* ZnNi2TeO6 [P21/c], temp. 300 K: ML-r²SCAN+U heat-capacity-weighted mean anharmonic linewidth relative to frequency (%) 4.4
* Ir4Pt [Immm]: ML-r²SCAN ρλ figure of merit along the worst transport axis 6 ×10⁻¹⁶ Ω m²
* CsCr(CO3)2 [R-3]: ML-r²SCAN+U estimated min. direct gap 3.2 eV
* Ag2LiPSe4 [I-4]: ML-r²SCAN+rVV10 energy offset between the first and second valence bands 0.15 eV